## cubic ZnS(110)/rock-salt NbN(100) interface
ML-r2SCAN+rVV10 results
remark: this method failed a lab check
ideal work of separation (W_sep): 0.89 J/m²

## KF(100)/GeSe(100) interface
ML-r2SCAN+rVV10 results
remark: this method failed a lab check
ideal work of separation (W_sep): 0.25 J/m²

## I41/a CaWO4(112) on P63/mmc MoSe2(0001)
ML-r2SCAN+rVV10 results
remark: this method failed a lab check
ideal work of separation (W_sep): 0.29 J/m²

## HfC(100)/TiO2(112) (I4_1/amd) interface
ML-r2SCAN+rVV10 results
remark: this method failed a lab check
ideal work of separation (W_sep): 1.02 J/m²

## MgBr2(0001)/MgO(100) interface
ML-r2SCAN+rVV10 results
remark: this method failed a lab check
ideal work of separation (W_sep): 0.25 J/m²

## cubic C(111)/LaRu2(111) interface
ML-r2SCAN+rVV10 results
remark: this method failed a lab check
ideal work of separation (W_sep): 4.30 J/m²

## hexagonal BN(0001)/AlTaO4(001) interface
ML-r2SCAN+rVV10 results
remark: this method failed a lab check
ideal work of separation (W_sep): 0.32 J/m²

## Imma NiFe2O4(100) [spinel (110)] on P21/c Ba2Bi2O5(100)
ML-r2SCAN+rVV10 results
remark: this method failed a lab check
ideal work of separation (W_sep): 1.38 J/m²

## Cs(110)/CoSi2(111) interface
ML-r2SCAN+rVV10 results
remark: this method failed a lab check
ideal work of separation (W_sep): 1.10 J/m²

## BiNbO4(010)/AlGaAs2(100) [zincblende (110)] interface
ML-r2SCAN+rVV10 results
remark: this method failed a lab check
ideal work of separation (W_sep): 0.86 J/m²

## MgF2(110)/FeCo(110) interface
ML-r2SCAN+rVV10 results
remark: this method failed a lab check
ideal work of separation (W_sep): 0.85 J/m²

## Sr4P2O(001)/ZrOS(110) interface
ML-r2SCAN+rVV10 results
remark: this method failed a lab check
ideal work of separation (W_sep): 1.06 J/m²

## Ca3BiN(110)/AlAsO4(01-12) interface
ML-r2SCAN+rVV10 results
remark: this method failed a lab check
ideal work of separation (W_sep): 2.03 J/m²

## hexagonal ZnS(10-10) [4H polytype]/GeF2(011) interface
ML-r2SCAN+rVV10 results
remark: this method failed a lab check
ideal work of separation (W_sep): 0.47 J/m²

## SrMg2As2(0001)/Bi4Te3(10-11) interface
ML-r2SCAN+rVV10 results
remark: this method failed a lab check
ideal work of separation (W_sep): 0.59 J/m²

## YGa2(10-11)/NaErS2(10-14) interface, coincidence cell 2
ML-r2SCAN+rVV10 results
remark: this method failed a lab check
ideal work of separation (W_sep): 0.80 J/m²

## CuAl(11-2)/ScTe(10-10) interface
ML-r2SCAN+rVV10 results
remark: this method failed a lab check
ideal work of separation (W_sep): 1.06 J/m²

## LiRhO2(0001)/Si2N2O(100) interface
ML-r2SCAN+rVV10 results
remark: this method failed a lab check
ideal work of separation (W_sep): 1.02 J/m²

## TaSe3(001)/YIr2(111) interface
ML-r2SCAN+rVV10 results
remark: this method failed a lab check
ideal work of separation (W_sep): 2.35 J/m²

## Au(110)/Sr2PdO3(101) interface
ML-r2SCAN+rVV10 results
remark: this method failed a lab check
ideal work of separation (W_sep): 1.20 J/m²

## Al(110)/Ir(111) interface
ML-r2SCAN+rVV10 results
remark: this method failed a lab check
ideal work of separation (W_sep): 4.79 J/m²

## Mg2Ge(111)/monoclinic MoTe2(001) interface
ML-r2SCAN+rVV10 results
remark: this method failed a lab check
ideal work of separation (W_sep): 0.57 J/m²

## P6222 NbGe2(10-10) on P63/mmc PtSb(10-10)
ML-r2SCAN+rVV10 results
remark: this method failed a lab check
ideal work of separation (W_sep): 1.91 J/m²

## CaS(100)/monoclinic AlTaO4(110) interface
ML-r2SCAN+rVV10 results
remark: this method failed a lab check
ideal work of separation (W_sep): 0.70 J/m²